Estimates from a network trained on simulations for materials that may not exist.

formula & symmetry & functional & highest phonon frequency ω$_{max}$ [cm^-1] \\
\hline
KNiBr$_{3}$ & #194 & ML-r²SCAN+U+rVV10 & 231 \\
Bi$_{6}$S$_{11}$ & #18 & ML-r²SCAN+rVV10 & 389 \\